| Compound | Theory | n-type Schottky barrier height [eV] |
|---|---|---|
| yttrium fluoride (010)–copper(001) interface | ML-r²SCAN+rVV10 with HSE06 band edges | 3.7 |
| beryllium aluminate (101)–cadmium(0001) interface | ML-r²SCAN+rVV10 with HSE06 band edges | 4.3 |
| Os(0001) on ThO2(111) (fluorite structure) | ML-r²SCAN+rVV10 with HSE06 band edges | 2.7 |
| lanthanum oxide (0001)–CuAu(101) interface | ML-r²SCAN+rVV10 with HSE06 band edges | 2.7 |